Surrogate-model predictions

Compound  Method  Remark  Work of separation [J/m²]
Ti₃AlN(110)/LiRhO₂(101̄4)  ML-predicted r²SCAN+rVV10  this method failed a lab check: work of separation  4.7
R-3m Sb(01-15) on P42/mnm TiO2(100)  ML-predicted r²SCAN+rVV10  this method failed a lab check: work of separation  0.26
CuAu(101)/Sb₂O₃(100) interface  ML-predicted r²SCAN+rVV10  this method failed a lab check: a work of adhesion's change between two substrates  0.47
Mg₂PN₃(100)/Ta₂O₅(100)  ML-predicted r²SCAN+rVV10  -  2.5
Ni₃S₂(213̄1)/FePt(101)  ML-predicted r²SCAN+rVV10  -  2.05
Cu(001)/Mo₂N(100) interface  ML-predicted r²SCAN+rVV10  this method has passed no lab check, and failed one on pairs that react  2.96
HoTl(110)/CdF₂(110)  ML-predicted r²SCAN+rVV10  this method failed a lab check: work of separation  2.64
NiAs(101̄0)/InSe(0001) [P6₃/mmc]  ML-predicted r²SCAN+rVV10  this method failed a lab check: work of separation  0.27